Formula & Space group & Method & Result \\
\hline
tetragonal AgMg5Cd6 & I4_1md & ML-r2SCAN meta-GGA & lowest bulk plasmon energy 9.5 eV \\
rhombohedral Fr3(C12H12)Cl & R-3m & ML-HSE06 hybrid DFT & predicted E_g^dir (with SOC) 4.99 eV \\